Output of a DFT surrogate for known or invented materials (not calculations).

Q: What does ML-DFT (r2SCAN) give for a CuCa3Sr3Sb2(11-21) slab in P-62m?
A: The surface energy γ is 0.59 J/m2.

Task: estimate the ML-DFT (r2SCAN) result for the (001) surface of Co6GaGe in P4/mmm.
Answer: surface energy γ 1.99 J/m2

Task: estimate the ML-DFT (r2SCAN) result for the (110) surface of Cs2CdGe4 in Fddd.
Answer: surface energy γ 0.19 J/m2

Q: What does ML-DFT (r2SCAN) give for a Sc2Ti(131) slab in Fddd?
A: The surface energy γ is 1.41 J/m2.

Task: estimate the ML-r²SCAN+rVV10 result for a Sn2Tl4Te5S5(112) slab in I212121.
Answer: surface energy γ 0.32 J/m2

Task: estimate the ML-r²SCAN+rVV10 result for a C9H9NO2(011) slab in P-1.
Answer: surface energy γ 0.14 J/m2

Task: estimate the ML-DFT (r2SCAN) result for a NiYb3B7(100) slab in Cmcm.
Answer: surface energy γ 2.16 J/m2

Q: What does ML-DFT (r2SCAN) give for a Tl7ScHf30N15(201) slab in Pmma?
A: The surface energy γ is 1.78 J/m2.